We used a machine-learned model to estimate what the named method would give for every value below; these are not calculations or measurements. Some random noise has been added.

What does surrogate r2SCAN give for the segregation energy per atom (most stable interface position minus a position inside the semiconductor) of substitutional As on the Si site sitting between the Re (hcp) film and the Si(110) surface (remark: an idealized interface)? -0.6 eV.
Note that the surrogate r2SCAN segregation energy (best interface site versus semiconductor bulk, negative values favour pile-up) for the In_Ge substitutional defect at the buried interface of ScGe-covered Ge(111) (remark: an idealized interface) is -0.89 eV.
Note on Ga at a site normally held by Si sitting between the VGe$_2$ (CrSi2 type) film and the Si(110) surface (remark: an idealized interface): segregation energy (final minus initial energy as the dopant leaves the semiconductor interior for the best interface site) with surrogate r2SCAN is -1.1 eV.
Using surrogate r2SCAN, we find that the segregation energy per dopant atom for a single Cr interstitial sitting between the LaIr$_5$ film and the Si(111) surface (remark: an idealized interface) is -1.36 eV.
Surrogate r2SCAN segregation energy for the vanadium interstitial where HfH$_2$ (relaxed from COD 2310961) meets Si(111) (remark: an idealized interface): -2.57 eV.
The surrogate r2SCAN bulk-to-interface segregation energy for the As-on-Si substitution placed at the PtSn$_2$-on-Si(100) interface (remark: an idealized interface) is -0.2 eV.
Note on an interface between Fe and Ge(110) containing the Se_Ge substitutional defect (remark: an idealized interface): best-site segregation energy (interface minus semiconductor interior) with surrogate r2SCAN is about -2.55 eV.
The value we adopt for the surrogate r2SCAN segregation energy of Mg occupying one Ge site sitting between the Y$_3$Si$_5$ (AlB2 type with ordered vacancies) film and the Ge(110) surface (remark: an idealized interface) is -1.8 eV.
The interface segregation energy that surrogate r2SCAN assigns to the Sn_Si substitutional defect at the boundary between SiGe(110) and a film of NbGe$_2$ (remark: an idealized interface) is -0.8 eV.
For the segregation energy (minimum dopant energy over interface sites minus its energy within the semiconductor) of an interface between Yb$_3$Ge$_5$ and Si(111) containing the Ag interstitial (remark: an idealized interface), surrogate r2SCAN yields about -0.08 eV.
Surrogate r2SCAN predicts the segregation energy per dopant atom for the O interstitial where Pd meets Si(110) (remark: an idealized interface) to be -0.1 eV.
For one vanadium atom in an interstitial position sitting between the Er film and the SiGe(100) surface (remark: an idealized interface), the interface segregation energy expected from surrogate r2SCAN is -2.2 eV.
